Machine-learning estimates, not calculations

[surrogate HSE06] 3C-SiC (F-43m), substitutional Be on the Si sublattice next to O at a Si site: binding energy (positive if they attract) (between neutral defects) = 2.82 eV
[ML-HSE06] polar orthorhombic HfO2, N_O-N_O complex: binding energy (positive if they attract) (N_O(+1) + N_O(+1) → N_O–N_O(+2)) = 3.03 eV